Surrogate-model predictions

SrAg5 (10-10) (P6/mmm) on a ThN (100) (Fm-3m) substrate by surrogate r2SCAN+rVV10 -> ideal work of separation (W_sep) 1.87 J m⁻²
Ta2C (01−12)–Ni (111) interface by surrogate r2SCAN+rVV10 (remark: this method has passed no lab check, and failed one on pairs that react) -> separation work 4.18 J m⁻²